Estimates for ideal, clean interfaces

Formula & Method & Remark & Interfacial work of separation [J/m²] \\
\hline
cubic TlBr(110) on rhombohedral Ge4As2Te7(0001) & ML-r²SCAN+rVV10 & - & 0.3 \\
P42/mnm MgH2(110) on F-43m VFeSb(110) & ML-r²SCAN+rVV10 & - & 1.58 \\
Ca(001) on a VSi-terminated V3Si(001) substrate & ML-r²SCAN+rVV10 & this method has passed no lab check, and failed one on pairs that react & 2.29 \\
Pm-3m Fe4N(111) on Pm-3m TaIr3(111) & ML-r²SCAN+rVV10 & - & 5.34 \\
Pnma NiGe(101) on Fm-3m Li3Sb(111) & ML-r²SCAN+rVV10 & this method failed a lab check: work of separation & 1.54 \\
Sc(0001) on PdCoO2(01−12) (delafossite structure) & ML-r²SCAN+rVV10 & this method has passed no lab check, and failed one on pairs that react & 4.17 \\
Im-3m Ta(100) on Pbcm TlF(100) & ML-r²SCAN+rVV10 & this method failed a lab check: work of separation & 1.04 \\
Fd-3m NdMg2(110) on Fm-3m CoO(100) & ML-r²SCAN+rVV10 & this method failed a lab check: work of separation & 1.66 \\
cubic SrPd2(110) on cubic YIr2(110) & ML-r²SCAN+rVV10 & - & 3.73 \\
cubic InP(100) on tetragonal FeF2(101) & ML-r²SCAN+rVV10 & - & 0.6 \\
tetragonal FePt(101) on orthorhombic RuB2(001) & ML-r²SCAN+rVV10 & - & 3.23 \\
Pm-3m NdCd(110) on I-4 Ni3P(110) & ML-r²SCAN+rVV10 & - & 2.72 \\
zircon-type ZrSiO4(100) on orthorhombic Ca3SiO(110) & ML-r²SCAN+rVV10 & - & 1.12 \\
R32 Ni3Se2(11-20) on P41212 SiO2(100) & ML-r²SCAN+rVV10 & this method failed a lab check: work of separation & 2.2 \\
rhombohedral PtTe(0001) on hexagonal Ti2GaC(0001) & ML-r²SCAN+rVV10 & - & 2.75 \\
cubic LaH2(111) on hexagonal close-packed Os(0001) & ML-r²SCAN+rVV10 & - & 2.98 \\
cubic TbHg(100) on orthorhombic Li2PdO2(001) & ML-r²SCAN+rVV10 & this method failed a lab check: work of separation & 2.56 \\
tetragonal Zr2Ni(211) on hexagonal NbAu2(10-11) & ML-r²SCAN+rVV10 & - & 4.02 \\
Fd-3m YIr2(100) on Fm-3m YP(100) & ML-r²SCAN+rVV10 & - & 2.22 \\
body-centered cubic Mo(110) on marcasite-type OsSb2(010) & ML-r²SCAN+rVV10 & this method failed a lab check: work of separation & 3.09 \\
polar orthorhombic ZrO2(100) on cubic Lu2Ti2O7(100) & ML-r²SCAN+rVV10 & - & 1.73 \\
P21/c LaTaO4(001) on Pnma GeSe(001) & ML-r²SCAN+rVV10 & - & 0.46 \\
monoclinic Ni3Sn4(001) on trigonal SrZn2P2(0001) & ML-r²SCAN+rVV10 & this method failed a lab check: work of separation & 1.07 \\
hexagonal NbN(10-11) on tetragonal Bi2O2Te(101) & ML-r²SCAN+rVV10 & this method failed a lab check: work of separation & 2.57 \\
TaN(10-10) [P-62m] on orthorhombic YGe3(021) & ML-r²SCAN+rVV10 & - & 2.65 \\
anti-ThCr2Si2-type La2BiO2(101) on trigonal ThCu2P2(10-11) & ML-r²SCAN+rVV10 & this method failed a lab check: work of separation & 1.56 \\
trigonal Ta2C(01-11) on tetragonal InPS4(100) & ML-r²SCAN+rVV10 & this method failed a lab check: work of separation & 2.43 \\
rhombohedral PtTe(0001) on tetragonal CaHI(001) & ML-r²SCAN+rVV10 & this method failed a lab check: work of separation & 0.24 \\
Pnma Cr3C2(001) on P-3m1 CaZn2As2(0001) & ML-r²SCAN+rVV10 & this method failed a lab check: work of separation & 2.21 \\
Fm-3m TaN(100) on F-43m BAs(100) & ML-r²SCAN+rVV10 & this method failed a lab check: work of separation & 2.11 \\
3C-Ag(100) on hexagonal K3As(10-10) & ML-r²SCAN+rVV10 & this method failed a lab check: work of separation & 0.59 \\
body-centered cubic Mo(110) on cubic NiMnSb(100) & ML-r²SCAN+rVV10 & - & 3.73 \\